These calculated values have been blurred a little, so none is exact

| crystal | system | method | remark | charge-conserving binding energy for Ca_Hf(0) + Ti_Hf(0) → Ca_Hf–Ti_Hf(0) [eV] |
|---|---|---|---|---|
| monoclinic HfO2 | Ca_Hf-Ti_Hf pair | approximate HSE06 | the host may rearrange around Ca_Hf–Ti_Hf(0); the host may rearrange around Ca_Hf(0) | 0.19 |